Values estimated by a neural network for known or invented materials (not simulated directly).

ML-HSE06 + spin-orbit coupling run on Al0.0625Ga0.9375As0.4375Sb0.5625–Hg0.25Mg0.75Se heterointerface grown on Al0.5625Ga0.4375Sb(001) (remark: this method failed a lab check) finished: electron barrier from the first layer into the second = 0.08 eV
ML-GGA-PBEsol run on Er6CuS8 [No. 38] finished: phonon-limited resistivity at 300 K = 37.9 μΩ cm
ML-r²SCAN, quasi-harmonic to first order run on Rh2Zr4C [No. 227] finished: mean linear thermal expansion at 300 K by r2SCAN = 7.6 10⁻⁶/K
ML-r²SCAN+rVV10 with HSE06 band edges run on monolayer MoSSe (Se side down) on Sb(0001) (remark: this method failed a lab check) finished: electron barrier = 0.51 eV